# Output of a DFT surrogate for real and hypothetical materials

Task: estimate the ML-r2SCAN+rVV10 with HSE06 band edges result for the Ta2Se–ML MoSe2 interface (remark: this method failed a lab check).
Answer: electron Schottky barrier 0.29 eV

Q: What does ML-HSE06 with spin–orbit coupling give for the junction between GaSb and InAs0.125P0.5625Sb0.3125 on Al0.0625Ga0.9375Sb(001) (remark: this method failed a lab check)?
A: The conduction band discontinuity ΔEc (positive if higher in InAs0.125P0.5625Sb0.3125) is -0.53 eV.

Task: estimate the ML-r2SCAN+rVV10 with HSE06 band edges result for P6/mmm TaB2(10-11) on Cmcm Ta3N5(110) (remark: this method failed a lab check).
Answer: electron Schottky barrier 0.25 eV

Task: estimate the ML-DFT-HSE06 result for Cl on F's site in BaTiF6 in R-3m (remark: further charges may be stable).
Answer: (0/1-) acceptor level above the valence band 6.19 eV

Q: What does ML-DFT-r2SCAN give for Ta3Cr4SiGe4Ir3 in P3m1, No. 156?
A: The modulus of elasticity in shear is 89 GPa.

Task: estimate the ML model of a dielectric-dependent hybrid with spin–orbit coupling result for the junction between Ca0.5Pb0.5TiO3 and Sr0.5Pb0.5SnO3 on K0.5Ag0.5TaO3(001) (remark: this method failed a lab check).
Answer: conduction band discontinuity ΔEc (positive if higher in Sr0.5Pb0.5SnO3) 0.37 eV

Q: What does ML-r2SCAN+rVV10 give for BiTeS4 in C2, No. 5?
A: The modulus of elasticity in shear is 12.5 GPa.

Task: estimate the ML-r2SCAN+rVV10 with HSE06 band edges result for monolayer BiOBr on NiTe2 (remark: this method failed a lab check).
Answer: electron Schottky barrier -0.15 eV